Rough figures, taken from calculations and perturbed at random

The complex formed by C substituting for Si and a Si vacancy (C_Si–V_Si) in quartz (silica) (P3221) was studied in approximate HSE06 (remark: C_Si–v_Si(-2) has rearranged away from the named sites; the host may rearrange around C_Si–v_Si(-2); C_Si–v_Si(-2) may not be converged; C_Si–v_Si(-3) may not be converged; C_Si–v_Si can rearrange into a lower defect), where its (2−/3−) charge transition level above the VBM equals 5.52 eV.
Within approximate HSE06, the complex formed by an O vacancy and a Zr vacancy (V_O–V_Zr) in monoclinic zirconium dioxide (P21/c) (remark: the host may rearrange around v_O–v_Zr(+2); a lower state of v_O–v_Zr(+2) may be missing; the host may rearrange around v_O–v_Zr(+1)) is found to have a (2+/1+) charge transition level above the VBM of 1.25 eV.
Within approximate HSE06, the complex formed by a H interstitial and a N interstitial (H_i–N_i) in baddeleyite-type hafnia (remark: H_i–N_i(-2) can rearrange into a lower defect; the host may rearrange around H_i–N_i(-2); H_i–N_i can rearrange into a lower defect) is found to have a (0/2−) charge transition level above the VBM of 3.64 eV.
As on N's site next to a vacancy of Ga in wurtzite GaN (P63mc) was studied in approximate HSE06 (remark: As_N–v_Ga can rearrange into a lower defect), where its (2−/3−) charge transition level above the VBM equals 2.84 eV.
The complex formed by Cl substituting for O and a native O interstitial (Cl_O–O_i) in sapphire (aluminum oxide) was studied in approximate HSE06 (remark: Cl_O–O_i(+5) can rearrange into a lower defect; Cl_O–O_i(+5) has rearranged away from the named sites; Cl_O–O_i(+5) may not be converged), where its (5+/2+) charge transition level above the VBM equals 0.39 eV.
Within approximate HSE06, the complex formed by Be substituting for Al and Li substituting for Al (Be_Al–Li_Al) in wurtzite aluminum nitride is found to have a (1−/2−) charge transition level above the VBM of 1.43 eV.
Within approximate HSE06, Zn substituting for Y (Zn_Y) in cubic yttria is found to have a (0/1−) charge transition level above the VBM of 1.15 eV.
C on O's site next to a vacancy of O in β-Ga2O3 (C2/m) was studied in approximate HSE06, where its (0/2−) charge transition level above the VBM equals 3.91 eV.
The complex formed by a substitutional Zn impurity and a H interstitial (Zn_Si–H_i) in diamond cubic silicon (Fd-3m) was studied in approximate HSE06, where its (0/1−) charge transition level above the VBM equals 0.02 eV.
Within approximate HSE06, the complex formed by La substituting for Zr and Y substituting for Hf (La_Zr–Y_Hf) in ordered Hf0.5Zr0.5O2 (Pc) (an ordered alloy) (remark: the host may rearrange around La_Zr–Y_Hf(+1)) is found to have a (1+/0) charge transition level above the VBM of 0.35 eV.
The complex formed by a substitutional N impurity and a H interstitial (N_Ge–H_i) in diamond-cubic germanium (Fd-3m) was studied in approximate HSE06 (remark: N_Ge–H_i(-1) may not be converged; at or just beyond a band edge in HSE06), where its (1−/2−) charge transition level above the VBM equals 0.79 eV.
The complex formed by Hf substituting for Ge and a Ge vacancy (Hf_Ge–V_Ge) in α-quartz germania (P3121) was studied in approximate HSE06 (remark: Hf_Ge–v_Ge(-2) can rearrange into a lower defect), where its (1−/2−) charge transition level above the VBM equals 4.23 eV.
The complex formed by Al substituting for In and N substituting for O (Al_In–N_O) in bixbyite indium(III) oxide (Ia-3) was studied in approximate HSE06 (remark: the host may rearrange around Al_In–N_O(+3)), where its (3+/2+) charge transition level above the VBM equals 1.53 eV.
Within approximate HSE06, interstitial H next to interstitial H in h-BN (P63/mmc) (remark: H_i–H_i(+2) is lower with its parts further apart) is found to have a (2+/0) charge transition level above the VBM of 0.98 eV.